Rough figures, taken from calculations and perturbed at random

## monoclinic HfO2, Mg on Hf's site next to Sc on Hf's site
approximate HSE06 results
equilibrium binding energy at mid-gap: -0.22 eV

## diamond cubic Si, Sb_Si-V_Si complex
approximate HSE06 results
remark: the host may rearrange around v_Si(-2)
binding energy of the -2 complex: 1.85 eV

## 4H-SiC, B on Si's site next to F on C's site
approximate HSE06 results
Fermi-level-dependent binding energy at the valence band's top: 2.83 eV

## wurtzite GaN, nearest-neighbour configuration of Zn substituting for Ga and substitutional Mg on the Ga site
approximate HSE06 results
complex binding energy for total charge -1: -0.08 eV

## β-Ga2O3 [C2/m], S occupying one O site in the first coordination shell of the O_i defect
approximate HSE06 results
pair binding energy (S_O(0) + O_i(0) → S_O–O_i(0)): 1.85 eV

## wurtzite AlN, Mg on Al's site next to Sc on Al's site
approximate HSE06 results
equilibrium binding energy at the valence band's top: 0.53 eV

## HfZrO4 [Pc], Ga on Hf's site next to W on Hf's site, an ordered alloy
approximate HSE06 results
remark: some electrons of Ga_Hf–W_Hf(-7) may be the host's own; Ga_Hf–W_Hf(-7) may not be converged; the host may rearrange around Ga_Hf–W_Hf(-7); some electrons of Ga_Hf(-3) may be the host's own; the host may rearrange around Ga_Hf(-3); some electrons of W_Hf(-4) may be the host's own; a level of Ga_Hf–W_Hf may be missing
energy released by the reaction Ga_Hf(-3) + W_Hf(-4) → Ga_Hf–W_Hf(-7): -0.31 eV